Estimates for ideal, clean interfaces

| compound | theory | remark | work of separation [J m-2] |
|---|---|---|---|
| film of Pt$_6$Si$_5$ (001) on Mg (10$\bar{1}$1) | estimated r2SCAN+rVV10 | - | 2.8 |
| Fm-3m Ni(100) on Pnma NiSi(001) | estimated r2SCAN+rVV10 | - | 4.3 |
| Fm-3m ZrB12(111) on R-3m Bi(0001) | estimated r2SCAN+rVV10 | - | 1.1 |
| Pm-3m ZrIr3(100) on R-3m NaTmS2(10-14) | estimated r2SCAN+rVV10 | this method failed a lab check: work of separation | 2.4 |
| film of MoSi$_2$ (110) on Ti$_3$AlC$_2$ (0001) | estimated r2SCAN+rVV10 | - | 4.7 |
| film of Ta$_2$Ni (101) on monoclinic Ga$_2$O$_3$ (100) | estimated r2SCAN+rVV10 | this method failed a lab check: work of separation | 1.9 |
| film of TiC (100) on CaF$_2$ (110) | estimated r2SCAN+rVV10 | this method failed a lab check: work of separation | 0.6 |
| Pnma NdBO3(101) on P42/mcm AgTaF6(001) | estimated r2SCAN+rVV10 | - | 1 |